Machine-learning estimates, not calculations

Calculations on a N atom at an interstitial site paired with interstitial O in SiGe, ordered as zinc blende (the real alloy is random) with ML-predicted HSE06 (remark: shallow levels aren't counted) yield a 0/-1 level below the conduction band minimum of 0.53 eV.
Calculations on niobium at a gallium site next to a copper interstitial in zinc-blende GaAs with ML-estimated HSE06 yield a binding energy (positive if they attract) (Nb_Ga(0) + Cu_i(+1) → Nb_Ga–Cu_i(+1)) of 0.41 eV.
With ML-HSE06, we obtain for Bi on Si's site next to interstitial Li in silicon a fixed-charge binding energy (q = +1) of -0.03 eV.
Calculations on Mo occupying one Hf site immediately neighbouring substitutional Zr on the Hf site in monoclinic HfO2 with ML-estimated HSE06 yield a binding energy (positive if they attract) (Mo_Hf(-3) + Zr_Hf(0) → Mo_Hf–Zr_Hf(-3)) of 0.05 eV.
Calculations on the 1NN complex of substitutional Zr on the Si site with C occupying one N site in β-Si3N4 with surrogate HSE06 yield a binding energy (attraction positive) for C_N(-1) + Zr_Si(0) → C_N–Zr_Si(-1) of -0.25 eV.
With ML-estimated HSE06, we obtain for sodium on the silicon site next to a Cl_i interstitial in orthorhombic Si2N2O a binding energy at E_F = the conduction band's bottom of -0.71 eV.
With surrogate HSE06, we obtain for La at a site normally held by Ga as a nearest neighbour of Ti occupying one Ga site in β-Ga2O3 a pair binding energy at total charge +1 of 0.2 eV.
Calculations on a Si_Ge substitution next to a Cu atom at an interstitial site in germanium with ML-estimated HSE06 yield a binding energy at E_F = mid-gap of 0.04 eV.
With ML-estimated r2SCAN, we obtain for migration of interstitial C in GeO2 (P3121) (α-quartz, charge +4) a migration barrier of 1.34 eV.
Calculations on Cl on O's site next to Se on O's site in monoclinic ZrO2 with estimated HSE06 (remark: shallow levels aren't counted) yield a +6/+5 charge-state transition energy above the VBM of 0.03 eV.
With surrogate HSE06, we obtain for In on Y's site next to interstitial Mn in bixbyite Y2O3 a complex binding energy, In_Y(0) + Mn_i(0) → In_Y–Mn_i(0) of 0.34 eV.
With ML-predicted HSE06, we obtain for a complex of Mg in place of one Al atom and a Be atom at an interstitial site in α-Al2O3 (R-3c) a binding energy (attraction positive) for Mg_Al(-1) + Be_i(+2) → Mg_Al–Be_i(+1) of 1.21 eV.